Values estimated by a neural network for real and hypothetical materials (not first-principles results).

Calculations on niobium incorporated on the titanium sublattice in monoclinic TiO₂ (C2/m) with ML-r2SCAN with HSE06 band edges (remark: further charges may be stable) yield an E(-/0) - E_VBM of 4.35 eV.
Calculations on lithium incorporated on the magnesium sublattice in cubic Mg₂Ge (Fm-3m) with ML-HSE06 hybrid DFT (remark: further charges may be stable) yield an E(-/0) - E_VBM of 0.02 eV.
With ML-r2SCAN+rVV10 with HSE06 band edges, we obtain for Pd on Cl's site in BeCl2 (Ibam) (remark: further charges may be stable) an E(-/0) - E_VBM of 4.32 eV.
With ML-r2SCAN with HSE06 band edges, we obtain for nickel incorporated on the indium sublattice in rhombohedral InSc₃S₆ (R3) (remark: further charges may be stable) an E(-/0) - E_VBM of 0.56 eV.
Calculations on interstitial N in CuOCN (P63mc) with ML-HSE06 hybrid DFT (remark: further charges may be stable) yield an E(-/0) - E_VBM of 1.09 eV.
With ML-HSE06 hybrid DFT, we obtain for a zinc antisite on the antimony site in orthorhombic ZnSr₂Sb₂ (Ibam) (remark: further charges may be stable) an E(-/0) - E_VBM of 0.62 eV.
With ML-HSE06 hybrid DFT, we obtain for O on F's site in AsOF3 (P21/c) (remark: further charges may be stable) an E(-/0) - E_VBM of 3.44 eV.
Calculations on niobium incorporated on the zirconium sublattice in monoclinic Zr₃O₃N₂ (Cm) with ML-r2SCAN with HSE06 band edges (remark: further charges may be stable) yield an E(-/0) - E_VBM of 3.41 eV.
With ML-r2SCAN with HSE06 band edges, we obtain for aluminum incorporated on the germanium sublattice in tetragonal Ca₂GeSiN₄ (I-4) (remark: further charges may be stable) an E(-/0) - E_VBM of 0.81 eV.
With ML-r2SCAN+rVV10 with HSE06 band edges, we obtain for carbon incorporated on the phosphorus sublattice in orthorhombic Ba₅P₄ (Cmce) (remark: further charges may be stable) an E(-/0) - E_VBM of 0.92 eV.
Calculations on a vacancy on the oxygen sublattice in triclinic Cd₂SrSi₃O₉ (P-1) with ML-r2SCAN with HSE06 band edges (remark: further charges may be stable) yield an E(-/0) - E_VBM of 4.92 eV.
Calculations on an interstitial hydrogen atom in monoclinic NbS₃ (P2₁/c) with ML-r2SCAN+rVV10 with HSE06 band edges (remark: further charges may be stable) yield an E(-/0) - E_VBM of 0.68 eV.
With ML-r2SCAN meta-GGA, we obtain for zirconium incorporated on the silicon sublattice in hexagonal Si₃N₄ (P6₃/m) (remark: further charges may be stable) an E(-/0) - E_VBM of 4.44 eV.
Calculations on S on F's site in BaCuSeF (P4/nmm) with ML-r2SCAN with HSE06 band edges (remark: further charges may be stable) yield an E(-/0) - E_VBM of 0.05 eV.
With ML-r2SCAN with HSE06 band edges, we obtain for Cl on O's site in BaMg(CO3)2 (R-3) (remark: further charges may be stable) an E(-/0) - E_VBM of 3.82 eV.
With ML-r2SCAN with HSE06 band edges, we obtain for a nitrogen antisite on the gallium site in tetragonal AlGaN₂ (P-4m2) (remark: further charges may be stable) an E(-/0) - E_VBM of 2.51 eV.